Values estimated by a neural network for real and hypothetical materials (not first-principles results).

PrTlP₂Se₆ (P2₁/c) by ML-HSEsol (remark: 4f levels left out) → predicted band gap 2.4 eV
orthorhombic FeAl₆(111)/tetragonal PbTiO₃(100), coincidence cell 2 by ML-r2SCAN+rVV10 (remark: this method failed a lab check) → work of separation 1.7 J/m²
fcc Ni, dilute Sc dopant by ML-r²SCAN → heat of solution from its element -0.8 eV
Cd0.4375Mg0.5625S0.9375Se0.0625/Cd0.625Mg0.375S0.5Se0.5 on InP(110) by ML-HSE06 + spin-orbit coupling (remark: this method failed a lab check) → electron barrier from the first layer into the second -0.2 eV